# Values estimated by a neural network for known or invented materials

formula; method; E_c − E_F at the interface [eV]
CuAu(101)/LiTaO3(10−10); ML-r2SCAN+rVV10 with HSE06 band edges; 1.71
Mo(110)/SrO-terminated SrTiO3(001); ML-r2SCAN+rVV10 with HSE06 band edges; 0.20
Fe(110)/CaF2(111); ML-r2SCAN+rVV10 with HSE06 band edges; 3.43
Ta(110) on Ga2O3(01−12) (corundum structure); ML-r2SCAN+rVV10 with HSE06 band edges; 0.58
Zn(0001)/Sc2O3(110); ML-r2SCAN+rVV10 with HSE06 band edges; 2.10
W(110)/Mg-terminated KMgF3(001); ML-r2SCAN+rVV10 with HSE06 band edges; 4.29
CuAu(101)/Sc2O3(110); ML-r2SCAN+rVV10 with HSE06 band edges; 2.69
Cu(001)/LaScO3(010); ML-r2SCAN+rVV10 with HSE06 band edges; 3.08
V(110)/SnO2(110); ML-r2SCAN+rVV10 with HSE06 band edges; -0.49
Sc(0001)/polar orthorhombic hafnia-structured ZrO2(100); ML-r2SCAN+rVV10 with HSE06 band edges; 0.94
In(101)/Na2O(110); ML-r2SCAN+rVV10 with HSE06 band edges; 0.44
Tl(0001) on ZrO2-ended BaZrO3(001) (cubic perovskite structure); ML-r2SCAN+rVV10 with HSE06 band edges; 1.48
Rh(001)/LiGaO2(100); ML-r2SCAN+rVV10 with HSE06 band edges; 1.98
Bi(0001)/Ta2O5(110); ML-r2SCAN+rVV10 with HSE06 band edges; 2.15
Pt(001)/LaAlO3(10−14); ML-r2SCAN+rVV10 with HSE06 band edges; 2.37
W(110)/Y2O3(110); ML-r2SCAN+rVV10 with HSE06 band edges; 1.78
Os(0001)/polar orthorhombic hafnia-structured ZrO2(100); ML-r2SCAN+rVV10 with HSE06 band edges; 1.98
Ta(110)/MgAl2O4(001); ML-r2SCAN+rVV10 with HSE06 band edges; 2.70
Mo(110)/LiYF4(101); ML-r2SCAN+rVV10 with HSE06 band edges; 3.72
Co(0001) on BaO(001) (rock salt structure); ML-r2SCAN+rVV10 with HSE06 band edges; 1.30
CuZn(110)/Li2O(111); ML-r2SCAN+rVV10 with HSE06 band edges; 5.25
TiAl(101)/MgGa2O4(001); ML-r2SCAN+rVV10 with HSE06 band edges; 0.79
Ir(111)/YAlO3(010); ML-r2SCAN+rVV10 with HSE06 band edges; 4.37
Bi(0001)/KBr(110); ML-r2SCAN+rVV10 with HSE06 band edges; 2.74